Surrogate-model predictions

Crystal; Functional; Remark; Work of separation [J/m²]
Pm-3m HfIr3(111) on P-3m1 ZrTe2(0001); ML-predicted r2SCAN+rVV10; -; 1.3
R-3m PtCoO2(01-12) on R-3m Ti5Al2C3(0001); ML-predicted r2SCAN+rVV10; -; 5.1
TiSi2(010) (Fddd)/cubic CuCl(111)A interface; ML-predicted r2SCAN+rVV10; this method failed a lab check: work of separation; 0.9
tetragonal YB4(100)/cubic GeTe(111) interface; ML-predicted r2SCAN+rVV10; this method failed a lab check: work of separation; 1.8
tetragonal Mo5Ge3(100)/tetragonal Nb4N5(001) interface; ML-predicted r2SCAN+rVV10; -; 2
cubic PbTe(100)/cubic MgS(100) interface; ML-predicted r2SCAN+rVV10; -; 0.3
Cmcm ZrSi(001) on I222 Ag2BaSnS4(010); ML-predicted r2SCAN+rVV10; this method failed a lab check: work of separation; 1.5
P63/mmc Ti3Al(0001) on Fm-3m Ni(111); ML-predicted r2SCAN+rVV10; -; 5.1
bcc Mo(110)/hexagonal Ti2AlC(0001) interface; ML-predicted r2SCAN+rVV10; -; 5
I4/mcm Zr2Ni(101) on R-3m CdCN2(01-12); ML-predicted r2SCAN+rVV10; this method failed a lab check: work of separation; 2.1
Mo-terminated Mo2B(001) with an Al(001) overlayer; ML-predicted r2SCAN+rVV10; this method has passed no lab check, and failed one on pairs that react; 4.2
P4/mmm CoPt(001) on Cmc21 Bi2GeO5(110); ML-predicted r2SCAN+rVV10; this method failed a lab check: work of separation; 1.9
monoclinic ScNbO4(010)/rhombohedral AlF3(01-12) interface; ML-predicted r2SCAN+rVV10; -; 0.9
orthorhombic Y3Ge4(001)/rhombohedral Y2C(0001) interface; ML-predicted r2SCAN+rVV10; -; 2.1
trigonal Ta2C(01-11)/cubic LiI(100) interface; ML-predicted r2SCAN+rVV10; this method failed a lab check: work of separation; 0.6
cubic GeTe(110)/cubic AlSb(100) interface; ML-predicted r2SCAN+rVV10; -; 0.7